Ga (I4/mmm), dilute Co solute | ML-r²SCAN | heat of solution from its element: 0.36 eV
rhodium metal (Im3̄m), isolated Pd solute atom | ML-r²SCAN | heat of solution from its element: 0.29 eV
Ru (P63/mmc), dilute W solute | ML-r²SCAN | heat of solution from its element: -0.19 eV
bcc molybdenum, isolated Ge solute atom | ML-r²SCAN | heat of solution from its element: -0.04 eV